| compound | space group | functional | result |
|---|---|---|---|
| ZrTiSn | P63/mmc | ML-DFT (r2SCAN) | predicted band gap 0.00 eV |
| InGaO3 | P63/mmc | ML-DFT (r2SCAN) | mean lattice thermal conductivity with one isotope of each element at 300 K by the Boltzmann equation in r2SCAN 23.5 W/(m K) |